# ML estimates for known or invented materials (not calculations)

Formula	Symmetry	System	Theory	Remark	Result
CaB3O(PO4)3	P21/m	-	ML-HSE06 hybrid DFT	-	optical dielectric constant 2.53
I41md TaAs(001) on F-43m BeSe(111)A	-	-	ML-r2SCAN+rVV10	this method failed a lab check	ideal work of separation (W_sep) 2.10 J m-2
PtGa2SiS6	C2/m	neutral Si vacancy defect, under silicon-rich conditions	ML-r2SCAN+rVV10	-	defect formation enthalpy ΔHf 4.38 eV
TiV5O8	Cm	-	ML-HSE06 hybrid DFT	-	estimated bandgap 1.14 eV